Machine-learning estimates, not calculations

ML-predicted HSE06 gives Sc on Ga's site next to interstitial Fe in zinc-blende GaAs (F-43m) a binding energy (positive if they attract) (between neutral defects) of 0.18 eV. estimated HSE06 gives gallium-site molybdenum complexed with an interstitial vanadium atom in monoclinic Ga2O3 a binding energy (positive if they attract) (Mo_Ga(0) + vanadium_i(+1) → Mo_Ga–vanadium_i(+1)) of 0.46 eV. ML-HSE06 predicts that Ag on Si's site next to C on Si's site in diamond cubic Si (Fd-3m) has a binding energy (positive if they attract) (Ag_Si(-1) + C_Si(0) → Ag_Si–C_Si(-1)) of 0.91 eV. estimated HSE06 predicts that Se on O's site next to interstitial K in monoclinic HfO2 (P21/c) has a binding energy (positive if they attract) (Se_O(0) + K_i(+1) → Se_O–K_i(+1)) of 0.18 eV. ML-estimated HSE06 predicts that the manganese–vacancy complex (Mn(Al)–V(Al)) in AlN has a binding energy (positive if they attract) (Mn_Al(0) + v_Al(0) → Mn_Al–v_Al(0)) of 0.72 eV. ML-HSE06 gives the selenium–tin complex (Se(N)–Sn(Ga)) in GaN a binding energy (positive if they attract) (Fermi level at the conduction band's bottom) of -0.79 eV. estimated HSE06 predicts that the silicon–strontium complex (Si(B)–Sr(B)) in h-BN has a binding energy (positive if they attract) (Si_B(-1) + Sr_B(-1) → Si_B–Sr_B(-2)) of 0.63 eV. surrogate HSE06 gives the chlorine–titanium complex (Cl(O)–Ti(La)) in hexagonal La2O3 (P-3m1, No. 164) a binding energy (positive if they attract) (Cl_O(0) + Ti_La(-1) → Cl_O–Ti_La(-1)) of 0.84 eV. ML-HSE06 predicts that Ge on Hf's site next to W on Zr's site in HfZrO4 (Pc) (an ordered alloy) has a binding energy (positive if they attract) (Ge_Hf(+1) + W_Zr(+2) → Ge_Hf–W_Zr(+3)) of 0.13 eV. ML-predicted HSE06 gives the nickel–titanium complex (Ni(Mg)–Ti(Mg)) in MgO a binding energy (positive if they attract) (between neutral defects) of 0.39 eV. ML-estimated HSE06 predicts that Sb on Ge's site next to Ti on Ge's site in α-quartz GeO2 (P3121) has a binding energy (positive if they attract) (Sb_Ge(+1) + Ti_Ge(0) → Sb_Ge–Ti_Ge(+1)) of 0.12 eV. ML-predicted HSE06 gives the vacancy–nickel complex (V(O)–Ni(i)) in cubic Y2O3 a binding energy (positive if they attract) (v_O(+2) + Ni_i(+2) → v_O–Ni_i(+4)) of -1.14 eV. ML-HSE06 gives the carbon–nitrogen complex (C(Cu)–N(O)) in Cu2O (Pn-3m, No. 224) a binding energy (positive if they attract) (between neutral defects) of 2.38 eV. ML-HSE06 gives La on Zr's site next to a vacancy of Zr in ZrSiO4 (I41/amd) a binding energy (positive if they attract) (between neutral defects) of 1.45 eV. ML-predicted HSE06 predicts that the copper–scandium complex (Cu(Zr)–Sc(Zr)) in m-ZrO2 has a binding energy (positive if they attract) (Cu_Zr(0) + Sc_Zr(0) → Cu_Zr–Sc_Zr(0)) of 0.91 eV. estimated HSE06 gives Se on O's site next to Zr on In's site in bixbyite In2O3 (Ia-3) a binding energy (positive if they attract) (Se_O(0) + Zr_In(+1) → Se_O–Zr_In(+1)) of -0.14 eV.